# Properties predicted by machine learning for real and hypothetical materials

With ML-DFT-r2SCAN, we obtain for YTmO<sub>3</sub> (space group #62) a shear modulus of 73 GPa.